NbAs2 (C2/m), (20-1) surface by ML-RPBE → E_ads(H) from RPBE 0.05 eV
FrNp3O9(101) surface (P2/m, monoclinic) by ML-RPBE → E_ads(Cl) from RPBE 0.24 eV
Ni2BiSb(0001) surface (P-6m2, hexagonal) by ML-DFT-r2SCAN → r²SCAN ΔE_ads(F) -0.60 eV
Ag2Ti6O13(110) surface (C2/m, monoclinic) by an ML model of the study of adsorption in HSE06+D4 (starting from r²SCAN's structures) → ΔE_S* (HSE06+D4) 0.38 eV